ML estimates:

ML-r2SCAN+D3 predicts that glassy Ga0.16As0.23Se0.61 (remark: a learned potential made the glass) has an energy of formation (E_form) of -0.24 eV per atom.